Machine-learning estimates, not calculations

Pmmn Ag3Sn(100) on P-3m1 BaMg2P2(0001) by surrogate r2SCAN+rVV10 (remark: this method failed a lab check: work of separation) => interfacial work of separation 1 J/m^2
γ′-Cu₃Al(100)/α-Mg₃Sb₂(0001) interface by surrogate r2SCAN+rVV10 (remark: this method failed a lab check: work of separation) => interfacial work of separation 1.3 J/m^2
NiAs-type RhTe(101̄0)/cubic SiGe(110) interface by surrogate r2SCAN+rVV10 (remark: this method failed a lab check: work of separation) => interfacial work of separation 2.1 J/m^2
Pm-3m HoRh(110) on Pm-3m KZnF3(110) by surrogate r2SCAN+rVV10 (remark: this method failed a lab check: work of separation) => interfacial work of separation 1.7 J/m^2
orthorhombic MoP₂(010)/grossite CaAl₄O₇(110) interface by surrogate r2SCAN+rVV10 (remark: this method failed a lab check: work of separation) => interfacial work of separation 1.2 J/m^2
body-centered tetragonal In(001)/monoclinic Ba₃P₁₄(010) interface by surrogate r2SCAN+rVV10 (remark: this method failed a lab check: work of separation) => interfacial work of separation 0.5 J/m^2
cubic RuAl(110)/fcc Pt(111) interface by surrogate r2SCAN+rVV10 => interfacial work of separation 4.8 J/m^2
Pnma GdAlO3(001) on F-43m ScNiSb(110) by surrogate r2SCAN+rVV10 => interfacial work of separation 1.2 J/m^2
tetragonal HfO₂(101)/wurtzite-stannite Cu₂ZnSiS₄(010) interface by surrogate r2SCAN+rVV10 => interfacial work of separation 0.8 J/m^2
fcc Cu(100)/tetragonal K₂HgO₂(001) interface by surrogate r2SCAN+rVV10 (remark: this method failed a lab check: work of separation) => interfacial work of separation 0.4 J/m^2
MAX-phase Ti₂AlN(0001)/orthorhombic Y₃Ge₄(001) interface by surrogate r2SCAN+rVV10 => interfacial work of separation 3.4 J/m^2
trigonal CaI₂(0001)/cubic LiBr(100) interface by surrogate r2SCAN+rVV10 => interfacial work of separation 0.2 J/m^2
cubic TiN(100)/AuCu3-type TmIn₃(100) interface by surrogate r2SCAN+rVV10 => interfacial work of separation 1.4 J/m^2
P4132 Nb3Al2C(100) on R-3c AlF3(01-12) by surrogate r2SCAN+rVV10 (remark: this method failed a lab check: work of separation) => interfacial work of separation 1.1 J/m^2
Im-3m V(110) on P-3m1 La2O2S(01-11) by surrogate r2SCAN+rVV10 (remark: this method failed a lab check: work of separation) => interfacial work of separation 1.9 J/m^2
Ir(001) on C(110) (diamond structure) by surrogate r2SCAN+rVV10 (remark: this method failed its lab check) => interfacial work of separation 4.9 J/m^2
Ca(001) on Ta-ended TaN(10−12) (tungsten carbide structure) by surrogate r2SCAN+rVV10 (remark: this method has passed no lab check, and failed one on pairs that react) => interfacial work of separation 2.3 J/m^2
hexagonal Hf₅Ge₃(101̄0)/tetragonal NdOBr(001) interface by surrogate r2SCAN+rVV10 (remark: this method failed a lab check: work of separation) => interfacial work of separation 0.7 J/m^2
delafossite PtCoO₂(112̄0)/tetragonal AlInP₂(100) [zincblende (110)] interface by surrogate r2SCAN+rVV10 (remark: this method failed a lab check: work of separation) => interfacial work of separation 1.8 J/m^2
orthorhombic IrGe(001)/cubic Si(100) interface by surrogate r2SCAN+rVV10 (remark: this method failed a lab check: work of separation) => interfacial work of separation 2.6 J/m^2
bcc Na(110)/cubic TmAu(111) interface by surrogate r2SCAN+rVV10 => interfacial work of separation 1.1 J/m^2
orthorhombic Ca₂Sn(100)/trigonal CdAs₂O₆(101̄2) interface by surrogate r2SCAN+rVV10 => interfacial work of separation 2.8 J/m^2
Rh(111) on YAlO₃(001) (orthorhombic perovskite structure) by surrogate r2SCAN+rVV10 (remark: this method failed a lab check: a work of adhesion's change between two substrates) => interfacial work of separation 1.7 J/m^2
Au(001) on Ca-ended CaTiO3(010) (orthorhombic perovskite structure) by surrogate r2SCAN+rVV10 (remark: this method failed a lab check: a work of adhesion's change between two substrates) => interfacial work of separation 0.9 J/m^2